Approximate values from a learned model for possibly hypothetical materials:

We ran ML-r2SCAN on Y6Pt2Sn in Immm and found that its average linear thermal expansivity at T = 300 K is 11.4 ppm/K.
We ran ML-r2SCAN on AgI<sub>3</sub>O<sub>9</sub>Pd in P-1, no. 2 and found that its average linear thermal expansivity at T = 300 K is 14.9 ppm/K.
We ran ML-r²SCAN, quasi-harmonic to first order on spinel S<sub>4</sub>Y<sub>2</sub>Zn and found that its direction-averaged linear expansion coefficient α<sub>L</sub>(300 K) computed with the r2SCAN functional is 8.7 ppm/K.
We ran ML-r2SCAN on the vanadium oxide V<sub>3</sub>O in P-31c, no. 163 and found that its average linear thermal expansivity at T = 300 K is 7.3 ppm/K.
We ran ML-r2SCAN on Mo<sub>4</sub>N<sub>3</sub>O in P4/mmm, no. 123 and found that its average linear thermal expansivity at T = 300 K is 6.3 ppm/K.
We ran ML-r²SCAN, quasi-harmonic to first order on the Nb-Pd-Zn compound NbPd<sub>6</sub>Zn in P4/mmm, no. 123 and found that its direction-averaged linear expansion coefficient α<sub>L</sub>(300 K) computed with the r2SCAN functional is 11.8 ppm/K.
We ran ML-r²SCAN, quasi-harmonic to first order on the Eu-Cu-Ag-Pd compound Eu<sub>5</sub>CuAg<sub>4</sub>Pd<sub>2</sub> in I4/m, no. 87 and found that its direction-averaged linear expansion coefficient α<sub>L</sub>(300 K) computed with the r2SCAN functional is 16.8 ppm/K.
When Ca<sub>2</sub>Ge<sub>5</sub>O<sub>15</sub>Sc<sub>2</sub> in P1, no. 1 is calculated with ML-r2SCAN, the average linear thermal expansivity at T = 300 K is 6.0 ppm/K.
We ran ML-r²SCAN, quasi-harmonic to first order on the Nb-Al compound Nb<sub>7</sub>Al in R-3m, no. 166 and found that its direction-averaged linear expansion coefficient α<sub>L</sub>(300 K) computed with the r2SCAN functional is 7.2 ppm/K.
We ran ML-r²SCAN, quasi-harmonic to first order on CaMgO<sub>4</sub>Si in Pnma, no. 62 and found that its direction-averaged linear expansion coefficient α<sub>L</sub>(300 K) computed with the r2SCAN functional is 9.0 ppm/K.
We ran ML-r2SCAN on the titanium niobium arsenide TiNb<sub>2</sub>As<sub>2</sub> in R-3m, no. 166 and found that its average linear thermal expansivity at T = 300 K is 8.6 ppm/K.
We ran ML-r²SCAN, quasi-harmonic to first order on Cu<sub>2</sub>La<sub>2</sub>PSnW<sub>2</sub> in R3, no. 146 and found that its direction-averaged linear expansion coefficient α<sub>L</sub>(300 K) computed with the r2SCAN functional is 8.9 ppm/K.
We ran ML-r²SCAN, quasi-harmonic to first order on EuMn<sub>4</sub>N<sub>10</sub>Si<sub>4</sub>Yb in P6<sub>3</sub>mc, no. 186 and found that its direction-averaged linear expansion coefficient α<sub>L</sub>(300 K) computed with the r2SCAN functional is 5.3 ppm/K.
When the La-Pd-Pt compound LaPd<sub>10</sub>Pt<sub>6</sub> in P6/mmm, no. 191 is calculated with ML-r²SCAN, quasi-harmonic to first order, the direction-averaged linear expansion coefficient α<sub>L</sub>(300 K) computed with the r2SCAN functional is 10.5 ppm/K.
We ran ML-r²SCAN, quasi-harmonic to first order on CaMn6Ge6 in P6/mmm and found that its direction-averaged linear expansion coefficient α<sub>L</sub>(300 K) computed with the r2SCAN functional is 14.8 ppm/K.
When the lutetium niobium oxide LuNbO<sub>4</sub> in P2/c, no. 13 is calculated with ML-r2SCAN, the average linear thermal expansivity at T = 300 K is 7.9 ppm/K.
We ran ML-r²SCAN, quasi-harmonic to first order on Ti2TaAu2N2 in R-3m and found that its direction-averaged linear expansion coefficient α<sub>L</sub>(300 K) computed with the r2SCAN functional is 9.9 ppm/K.
When Ca<sub>3</sub>In<sub>6</sub>Li<sub>4</sub>Mn<sub>2</sub>Y in Pnma, no. 62 is calculated with ML-r2SCAN, the average linear thermal expansivity at T = 300 K is 19.9 ppm/K.
When NaBS2 in I-42d is calculated with ML-r2SCAN, the average linear thermal expansivity at T = 300 K is 16.7 ppm/K.
We ran ML-r2SCAN on the Ni-Pd-Pt compound Ni<sub>2</sub>Pd<sub>4</sub>Pt<sub>3</sub> in I4mm, no. 107 and found that its average linear thermal expansivity at T = 300 K is 11.4 ppm/K.
When the vanadium manganese aluminum germanide VMnAlGe in F-43m, no. 216 is calculated with ML-r²SCAN, quasi-harmonic to first order, the direction-averaged linear expansion coefficient α<sub>L</sub>(300 K) computed with the r2SCAN functional is 15.5 ppm/K.
We ran ML-r²SCAN+rVV10, quasi-harmonic to first order on the Ca-Sn-Bi compound Ca<sub>2</sub>Sn<sub>2</sub>Bi in P4/mbm, no. 127 and found that its direction-averaged linear expansion coefficient α<sub>L</sub>(300 K) computed with the r2SCAN functional is 18.9 ppm/K.
We ran ML-r2SCAN on O<sub>5</sub>SiSr<sub>3</sub> in R3m, no. 160 and found that its average linear thermal expansivity at T = 300 K is 9.7 ppm/K.
When the Hf-Al-Mo-Ir compound Hf<sub>4</sub>Al<sub>2</sub>Mo<sub>3</sub>Ir<sub>2</sub> in Pc, no. 7 is calculated with ML-r²SCAN+rVV10, quasi-harmonic to first order, the direction-averaged linear expansion coefficient α<sub>L</sub>(300 K) computed with the r2SCAN functional is 6.6 ppm/K.